Estimates for ideal, clean interfaces

1. TaP (103) on top of AuZn (110): ML-predicted r²SCAN+rVV10 work of separation 1.8 J/m²
2. tetragonal ZrO2 (100) on top of cubic CdS (110): ML-predicted r²SCAN+rVV10 work of separation 0.7 J/m²
3. I41/amd TbAsO4(100) on I-42m Zr3GeO8(103): ML-predicted r²SCAN+rVV10 work of separation 1.3 J/m²
4. GaAs (100) on top of AgCl (110): ML-predicted r²SCAN+rVV10 work of separation 1.1 J/m²
5. P-3m1 Ag2F(01-11) on Pm-3m YPt3(110): ML-predicted r²SCAN+rVV10 work of separation 2.2 J/m²
6. Rh (001)/Zr-terminated SrZrO3 (010) stack: ML-predicted r²SCAN+rVV10 (remark: this method failed a lab check: a work of adhesion's change between two substrates) work of separation 1.7 J/m²
7. Cu (110) on top of KHoS2 (0001): ML-predicted r²SCAN+rVV10 (remark: this method failed a lab check: work of separation) work of separation 0.4 J/m²
8. F-43m NbRuSb(100) on P3121 Te(10-10): ML-predicted r²SCAN+rVV10 work of separation 1.9 J/m²
9. Cu(001) on MgB-ended MgB2(10−14) (aluminium diboride structure): ML-predicted r²SCAN+rVV10 (remark: this method has passed no lab check, and failed one on pairs that react) work of separation 2.8 J/m²
10. CuTe (001) on top of As2Te3 (100): ML-predicted r²SCAN+rVV10 (remark: this method failed a lab check: work of separation) work of separation 0.3 J/m²
11. MgAu (110) on top of CuS2 (110): ML-predicted r²SCAN+rVV10 work of separation 1.4 J/m²
12. Ta (110) on top of LiCl (100): ML-predicted r²SCAN+rVV10 (remark: this method failed a lab check: work of separation) work of separation 0.4 J/m²
13. Na (110)/Ti-terminated Ti2SnC (0001) stack: ML-predicted r²SCAN+rVV10 (remark: this method has passed no lab check, and failed one on pairs that react) work of separation 1.3 J/m²
14. Ta5B6 (010) on top of MgBr2 (0001): ML-predicted r²SCAN+rVV10 (remark: this method failed a lab check: work of separation) work of separation 0.3 J/m²
15. ScAs (100) on top of Pd4Se (001): ML-predicted r²SCAN+rVV10 work of separation 2.5 J/m²
16. LaZn (111) on top of ZnV2O6 (10-1): ML-predicted r²SCAN+rVV10 (remark: this method failed a lab check: work of separation) work of separation 3.2 J/m²
17. Ta (110)/NaF (110) stack: ML-predicted r²SCAN+rVV10 (remark: this method failed a lab check: a work of adhesion's change between two substrates) work of separation 1 J/m²
18. VN (100) on top of Ni3Se2 (01-12): ML-predicted r²SCAN+rVV10 work of separation 0.6 J/m²
19. Im-3m Cs(111) on R-3m Sb2Te3(0001): ML-predicted r²SCAN+rVV10 (remark: this method failed a lab check: work of separation) work of separation 0.7 J/m²
20. Na2Se (111) on top of cubic CdS (100): ML-predicted r²SCAN+rVV10 work of separation 0.7 J/m²
21. I4/mmm WSi2(101) on Pm-3m LaCd(111): ML-predicted r²SCAN+rVV10 work of separation 2.5 J/m²
22. YZn (110) on top of W2B (101): ML-predicted r²SCAN+rVV10 work of separation 3.6 J/m²
23. C2/m Nb2Se(100) on Pm-3m YZn(100): ML-predicted r²SCAN+rVV10 work of separation 2.3 J/m²
24. Pm-3m ScPd3(111) on R-3m Ba2PCl(0001): ML-predicted r²SCAN+rVV10 (remark: this method failed a lab check: work of separation) work of separation 0.8 J/m²